# Learned estimates of DFT results for materials that may not exist

compound, symmetry, case, functional, remark, result
Sr₂Y₂FeNi₃Ge₅, "P3m1, no. 156", -, ML-r²SCAN, -, Drude plasma energy ħΩ_p 2.72 eV
amorphous 88.4ZrO₂-3.2P₂O₅-6.3GeO₂-2.1K₂O (mol%), -, -, ML-r2SCAN with HSE06's shift, a learned potential made the glass; this method failed a lab check, estimated Eg (Tauc) 5.17 eV
Zn15Te4Se8F6, P1, -, ML-r2SCAN+rVV10, -, estimated energy band gap 1.70 eV
"KTaO₃–Ba₀.₅Sr₀.₅ZrO₃ heterointerface, strained to SrTiO₃ (001)", -, -, an ML model of a dielectric-dependent hybrid with spin–orbit coupling, this method failed a lab check, valence band offset of KTaO₃ with respect to Ba₀.₅Sr₀.₅ZrO₃ 0.05 eV
NiVSi₂O₇, "P1, no. 1", -, ML-HSE06, -, ion-clamped dielectric constant 3.63
POF₃(111) surface, "Pa3̄, no. 205", -, ML-r²SCAN, -, surface energy σ 0.04 J/m^2
bilayer MoZnTeO6, -, -, ML-r2SCAN+rVV10, this method failed a lab check, separation work 0.539 J/m^2
amorphous Nb0.6Si0.4O2.3 on 3C-SiC, -, -, ML-r2SCAN with hybrid band edges, a learned potential made the glass; this method failed a lab check, conduction band offset (Nb₀.₆Si₀.₄O₂.₃ relative to 3C-SiC) 1.12 eV
francium niobium fluoride (FrNbF₆), "P4₂/mcm, no. 132", -, ML-HSE06, -, estimated energy band gap 7.63 eV
GaSiSn₄(211) surface, "P4/m, no. 83", -, ML-r²SCAN, -, work function Φ 4.25 eV
I4/mmm Pt2Si(100) on I4/mmm SrGa4(112), -, -, ML-r2SCAN+rVV10, this method failed a lab check, interface separation energy 2.40 J/m^2
niobium tantalum oxide (Nb₃Ta₂O₁₂), "Pbcn, no. 60", (100) surface, ML-RPBE, -, ΔE_H (RPBE) -0.28 eV
NbAl₃/diamond(110) interface, -, -, ML-r2SCAN with HSE06 band edges, this method failed a lab check, barrier height ΦBn 4.40 eV
barium beryllium hafnium oxide (Ba₂Be₂HfO₆), "R3̄m, no. 166", -, ML-r²SCAN, -, r2SCAN-BTE orientationally averaged lattice thermal conductivity at room temperature in the isotopically pure limit 3.06 W/mK
BNi₂Al₄, "R3̄m, no. 166", -, ML-r²SCAN, -, electrical resistivity at 300 K 8.2 μΩ·cm
TaPt3, I4/mmm, -, ML-r²SCAN, -, electrical resistivity at 300 K 13.5 μΩ·cm
amorphous 53.5Bi₂O₃-21.9Al₂O₃-24.6HfO₂ (mol%), -, -, ML-r²SCAN, a learned potential made the glass, εs 21.0
Pd8AuZn2, C2/m, (001) surface, ML-r²SCAN, -, work function Φ 4.98 eV
Ba-Fe-Ir-Ru compound BaFe₃IrRu₃, "R3̄m, no. 166", -, ML-r²SCAN, -, estimated energy band gap 0.00 eV
Lu2O2Se, P-3m1, -, ML-r²SCAN, -, elastic shear modulus 73 GPa
Pm-3m LaPd3(111) on P-3m1 Sb2Te(0001), -, -, ML-r2SCAN+rVV10, this method failed a lab check, interface separation energy 1.45 J/m^2
strontium scandium gallium oxide (Sr₂Sc₂Ga₄O₁₁), "P1̄, no. 2", -, ML-r²SCAN, -, estimated energy band gap 3.97 eV
In3MoO6, Ibca, -, ML-r2SCAN+U, -, hole effective mass mh* 6.5 mₑ
Li₂₄Mg₃HgBr₂₄Cl₈, "P3₂, no. 145", -, ML-r2SCAN+rVV10, -, electron effective mass m* 0.98 mₑ